Properties predicted by machine learning for known or invented materials (not calculations).

Fm-3m PbSe(100) on Fm-3m Cs2ZrCl6(110); ML-r²SCAN+rVV10 (remark: this method failed a lab check); work of separation 0.2 J/m²
film of cadmium sulfide (10-10) [P63mc] on HoRh (111) [Pm-3m]; ML-r²SCAN+rVV10 (remark: this method failed a lab check); work of separation 2.2 J/m²
film of silver(III) oxide (010) [Fdd2] on tribarium silicate (110) [I4/mcm], fit 2; ML-r²SCAN+rVV10 (remark: this method failed a lab check); work of separation 2.0 J/m²
film of lead (111) [Fm-3m] on vanadium monoboride (001) [Cmcm]; ML-r²SCAN+rVV10 (remark: this method failed a lab check); work of separation 2.1 J/m²